Approximate values from a learned model for real and hypothetical materials (not simulated directly):

With ML-r2SCAN meta-GGA, we obtain for a (1 1 0)-oriented Zr15AlBi3P surface (space group No. 99) a surface energy γ of 1.52 J m⁻².
With ML-PBE0, we obtain for antimony on the germanium site in GeO2 (germanium(IV) oxide) (space group No. 154) (remark: further charges may be stable) a (1-/0) defect level above the top of the valence band of 4.55 eV.
Calculations on Cu3Au(111)/MgSiN2(100) with ML-r2SCAN+rVV10 with HSE06 band edges yield a Schottky barrier Φn of 3.42 eV.
Calculations on Ba12Cl5F19 (space group P-62m) with ML-HSE06 hybrid DFT yield an electronic contribution to the dielectric constant of 2.49.